Surrogate-model predictions

BaMoO3(111) deposited on Pd(110)
functional: surrogate r²SCAN+rVV10
interfacial work of separation: 3.74 J/m2

Mg(0001) deposited on K2Pt(110)
functional: surrogate r²SCAN+rVV10
remark: this method failed a lab check: work of separation
interfacial work of separation: 1.12 J/m2

SnF4(001) deposited on CsF(110)
functional: surrogate r²SCAN+rVV10
interfacial work of separation: 0.26 J/m2

TaGe2(10-10) deposited on Au(100)
functional: surrogate r²SCAN+rVV10
interfacial work of separation: 2.57 J/m2

ThN(111) deposited on CrB(111)
functional: surrogate r²SCAN+rVV10
interfacial work of separation: 3.94 J/m2

ZrB12(111) deposited on Cu3Au(111)
functional: surrogate r²SCAN+rVV10
interfacial work of separation: 3.85 J/m2

Sr(10-11) deposited on Nb2GaC(0001)
functional: surrogate r²SCAN+rVV10
interfacial work of separation: 1.96 J/m2

P-6m2 WC(11-20) on P63mc GaN(11-20)
functional: surrogate r²SCAN+rVV10
remark: this method failed a lab check: work of separation
interfacial work of separation: 3.04 J/m2

LiGa(100) deposited on Ba2ZnAs2(010)
functional: surrogate r²SCAN+rVV10
remark: this method failed a lab check: work of separation
interfacial work of separation: 0.79 J/m2

BaNb7O9(001) deposited on ScSe(100)
functional: surrogate r²SCAN+rVV10
interfacial work of separation: 1.47 J/m2

PdSi(101) deposited on Sr2Si(001)
functional: surrogate r²SCAN+rVV10
remark: this method failed a lab check: work of separation
interfacial work of separation: 1.71 J/m2

PtAl(111) deposited on GaS(0001)
functional: surrogate r²SCAN+rVV10
remark: this method failed a lab check: work of separation
interfacial work of separation: 0.93 J/m2